Read every value below as a machine-learned estimate of what the stated method would give, not as a calculation or measurement. Some random noise has been added.

For the vacancy-centred C2Ge2V cluster in Si (Fd-3m) (remark: all defects neutral), the surrogate HSE06 overall binding energy is 2.47 eV.
For Au(111) bonded to NbN(001) (rock salt structure) with 1.2e15 Si atoms per square centimetre in between (remark: this method has passed no lab check, and failed one on pairs that react), the surrogate r2SCAN+rVV10 relaxed separation energy per unit area is 2.3 J/m².
The neutral-state binding energy for a defect pair in SiGe, ordered as zinc blende (the real alloy is random) with the Co interstitial next to the S-on-Si substitution, according to surrogate HSE06, is 0.95 eV.
The interface segregation energy (referenced to the dopant inside the semiconductor, negative if the best interface site attracts it) for one Al atom in an interstitial position at the Si(110) face beneath a layer of ScNi2Ga (remark: an idealized interface), according to surrogate r2SCAN, is -3.02 eV.
Surrogate r2SCAN predicts the dopant segregation energy (positive if the dopant prefers the semiconductor interior to every interface site) for one B atom in an interstitial position at the junction of Ir and SiGe(110) (remark: an idealized interface) to be about -2.9 eV.
Q: What is the surrogate HSE06 pair dissociation energy (energy needed to split the neutral pair into isolated neutral defects) for the 1NN complex of the Mg-on-Hf substitution with Pd at a site normally held by Hf in HfZrO4? A: 0.4 eV.
As for Au at an interstitial site added to a vacancy with three As on neighbouring lattice sites in Ge, the trapping energy (energy released when the neutral cluster binds one more neutral interstitial) with surrogate HSE06 comes out at about 3.49 eV.
Surrogate HSE06 defect binding energy (pair and separate parts all uncharged, positive means bound) for an interstitial O atom as a nearest neighbour of F on the O sublattice in LaAlO3 (R-3c): 3.9 eV.
When an extra Cu atom between lattice sites next to one vanadium atom in place of a host Si atom in SiGe, ordered as zinc blende (the real alloy is random) (remark: all defects neutral) is treated with surrogate HSE06, the defect-pair binding energy is 1.06 eV.
Q: What is the surrogate r2SCAN bulk-to-interface transfer energy (dopant energy at the best interface site minus that in the semiconductor) for one Cl atom in an interstitial position located at the Si(110)/PtGe2 boundary (remark: an idealized interface)? A: -4.2 eV.
The surrogate HSE06 prediction for the interstitial trapping energy of the Nb interstitial added to a cluster of one Se substituted next to a vacancy in Ge (remark: all defects neutral) is 2.80 eV.
At the surrogate HSE06 level, the pair binding energy (neutral charge states, negative if unbound) for the nearest-neighbour pair of one Na atom in place of a host Zr atom and Cr occupying one Zr site in ZrO2 is about 2.4 eV.
Evaluating the defect binding energy (pair and separate parts all uncharged, positive means bound) for W at an interstitial site as a nearest neighbour of P occupying one Ti site in TiO2 (P42/mnm) with surrogate HSE06 gives about 1.62 eV.
This section concerns a complex of a single W interstitial and the Au interstitial at nearest-neighbour separation in 4H-SiC, whose defect-pair binding energy (all species neutral, positive for attraction) in surrogate HSE06 is about 2.54 eV.
Evaluating the pairing energy (isolated neutral defects minus neutral pair, positive if bound) for ZnSe containing the Mn interstitial and one Co atom in an interstitial position as nearest neighbours with surrogate HSE06 gives 1.7 eV.
For the Ag(001)/rutile-type SnO2(101) stack with an amount of N equivalent to 0.80 ML between the layers (remark: not checked against measurements), the impurity-modified work of separation expected from surrogate r2SCAN is about 0.0 J/m².
